Estimates, from a fitted model

# ML-estimated band gap [electron volts]; ML-estimated thermal conductivity [W/(cm K)]; ML-estimated θ_D [K]; ML-estimated atomic volume Ω [Å³]
Li1.94Mg0.06O | 6.98 0.109 910 8.31
Cs₂PdBr₂.₆₇Cl₁.₃₃ | 1.86 0.0074 120 39.5
CsAg₃O₂ | 1.96 0.0086 130 23.2
SnGe₂.₇₆Si₀.₂₄Te₄ | 0.56 0.0098 190 28.6
P₂SO₆ (space group P-1, no. 2) | 6.42 0.0346 300 13.99
InSmSn₂Te₅ | 0.43 0.0060 170 31.7
Li₂ZnSn₃S₈ | 2.11 0.0158 290 21.0
TmGaO3 | 4.89 0.073 490 11.73
ZnTi₂(AsO₅)₂ | 3.23 0.0267 480 12.06
In₃W(ClO₂)₃ | 3.50 0.0200 270 16.52
K₂Ge(TeS₃)₂ | 2.20 0.0079 200 27.7
Cs₂Y₂Mn₂B₂S₉ | 2.51 0.0118 240 24.0
Cu₂Zn₀.₈₈Cd₀.₁₂SnS₄ | 1.49 0.0361 300 20.2
Rb3InP2 | 1.25 0.0109 170 35.5
NaRhSe₂ | 0.94 0.0272 260 20.2
Sr₃Mo₀.₀₃Cr₀.₉₇N₃H₀.₂₂ | 0.67 0.0213 330 18.46
RbI0.96O0.04 | 5.15 0.0112 110 47.6
CsTi₂N₇O₆ (space group P-1, no. 2) | 2.88 0.0165 310 14.67
NaGdSe₂ (space group R-3m, no. 166) | 3.04 0.0221 230 26.1
Cu2ZnSnS2.1Se1.9 | 1.29 0.0298 270 21.4
KAg3Se1.92S0.08 | 1.00 0.00337 160 24.1
K₂MgSnTe₄ | 1.46 0.0073 150 33.7
CsAg₀.₉Rb₀.₁F₂ | 3.79 0.0054 170 21.6
Al₀.₂₈Eu₀.₀₀₁N₁.₇₁₉ | 4.71 0.057 310 15.75
BaCu₂Sn₀.₉₂Ge₀.₀₈Se₄ | 1.61 0.0077 220 26.3
Zn₀.₉₈Cd₀.₀₂Te | 2.25 0.082 220 28.2
BeGa₂GeSe₆ | 2.44 0.0180 260 23.5
ICl₂.₉₆F₀.₀₄ | 2.22 0.0083 130 30.6
Ba₀.₉₇Sr₀.₀₃F₂ | 10.46 0.0499 280 19.74
SnBiSbAs₄ | 0.34 0.0361 200 25.8
Fe₃V₀.₇₅P₀.₂₅O₇ | 1.98 0.0385 510 11.73
KAg₂P₀.₉₆V₀.₀₄S₄ | 2.72 0.00499 210 22.8